Estimates, from a fitted model

Columns: ML-estimated volume per atom [Å³/atom]; ML-estimated linear coefficient of thermal expansion [10⁻⁶/K]; ML-estimated Debye θ [K]; ML-estimated heat of formation [eV per atom]; ML-estimated modulus of compression [gigapascals]
Ge3Ru = 16.47 11.2 374 -0.20 134
Rb2Eu6Zn3Se6S7 = 25.2 15.3 210 -1.7 47.1
MnSnOs2 = 15.18 8.1 299 0.03 221
FeC2O4P3H8Cl2 = 12.69 21.6 299 -0.8 17.9
Cs2Al6Ge3Te14 (P-3m1) = 34.2 18.5 154 -0.58 18.4
Ru3Pt7 = 14.59 7.8 344 0.02 292
CsCu0.05Sn2I4.95 = 41.7 35.6 108 -0.8 12.1
K2Na4Mn2O5 = 15.81 22.2 360 -1.7 49.7
W3PbO = 15.56 8.2 242 -0.18 201
Ca3H4S2O11 = 11.01 15.6 426 -2.2 53
NaMnGaP2 = 19.61 16.7 296 -0.59 44.4
FeCN10H6 = 10.50 25.1 332 0.10 21.5
Al5NO9 (Cmc21) = 11.19 8.2 706 -2.9 131
In2Li2Se6Sn = 26.5 11.1 198 -0.8 27.6
BaH12CBr2P2O11 = 11.75 27.0 288 -1.5 24.4
Cu2Hg2OF6 = 13.03 15.4 237 -1.5 69
TlH4PCl4 = 20.5 33.9 142 -0.62 9.2
In3Pd7 (P-1) = 16.06 14.3 254 -0.55 151
Yb2SiNi5B2 = 12.09 11.1 339 -0.59 166
Cs3PrS3O12 = 17.90 24.4 238 -2.2 29.2
Rb2BSO4F3 = 16.03 31.7 247 -2.4 21.1
K2Bi4O7 (C2/c) = 18.95 20.0 197 -1.4 28.9
KAuSe3 = 28.1 27.8 142 -0.46 18.8
K2FeNiS6N6 (Fm-3m) = 19.53 23.7 264 -0.07 25.7
TbSnIr = 20.9 11.2 245 -0.9 129
K2Cl4Mn3Li12O24 (P2_1/c) = 11.81 28.5 408 -1.6 42.0
Cs2VO3F = 21.4 27.4 198 -2.6 25.8
Ca2YPbF9 = 13.86 18.7 354 -3.8 76
SrCrH2O5 = 11.95 16.8 340 -1.9 46.9
Fe2.82Y0.18H24Cl6S4N6 = 11.88 21.6 320 -0.60 22.3
Ag0.8Sb0.2 = 18.55 22.6 177 0.01 80
CsVB2O6 = 14.27 17.5 336 -2.5 36.7